{"formula": "(100) BaO surface", "sg": "Fm-3m", "xc": "ML-r²SCAN", "ionization potential [eV]": 3.1}
{"formula": "Cs2KSbCl6", "sg": "P21/c", "xc": "ML-r2SCAN+rVV10", "effective mass (holes) [m₀]": 6}
{"formula": "Y2Ti3Si4", "sg": "P2_1/c", "xc": "ML-r²SCAN", "plasma energy ħω_p [eV]": 2.1}
{"formula": "Zn15Hf17O48", "sg": "P1", "xc": "ML-r2SCAN+U", "shear modulus of elasticity [GPa]": 70}
{"formula": "Ni alloyed with Ti (T = 400 K)", "xc": "ML-r²SCAN", "intergranular segregation free energy [eV]": -0.4}
{"formula": "YPS4 (2L)", "xc": "ML-r2SCAN+rVV10", "remark": "this method failed a lab check", "reversible work of separation per unit interface area [J/m2]": 0.22}
{"formula": "Ca2Ni2F9", "sg": "Pnma", "case": "neutral Ca monovacancy, Ca-rich", "xc": "ML-r²SCAN", "formation energy E_f [eV]": 12.2}
{"formula": "YZr2Al6", "sg": "P6/mmm", "case": "Al_Zr + Zr_Al antisite pair, charge: 0", "xc": "ML-r²SCAN", "ΔE for site exchange of a nearby atom pair [eV]": 2.5}
{"formula": "Fm-3m SrS(100)/F-43m InP(111)A stack, lattice match 2", "xc": "ML-r2SCAN+rVV10 with HSE06 band edges", "VBO (SrS − InP) [eV]": -1.5}
{"formula": "Sr2Si", "sg": "Pnma", "case": "As dopant on a Si site", "xc": "ML-HSE", "remark": "further charges may be stable", "(+/0) thermodynamic transition level above the valence band edge [eV]": 0.8}
{"formula": "glassy Ta0.48Zr0.39Al0.13O2.17", "xc": "ML-r2SCAN+rVV10", "remark": "a learned potential made the glass", "Young's modulus [GPa]": 112}
{"formula": "β-Al1.25In0.25Ga0.5O3/β-Al1.25In0.5Ga0.25O3 heterostructure, pseudomorphic on β-Al0.25Ga1.75O3(−201)", "xc": "an ML model of a dielectric-dependent hybrid with spin–orbit coupling", "remark": "this method failed a lab check", "CBO (β-Al1.25In0.5Ga0.25O3 − β-Al1.25In0.25Ga0.5O3) [eV]": -0.2}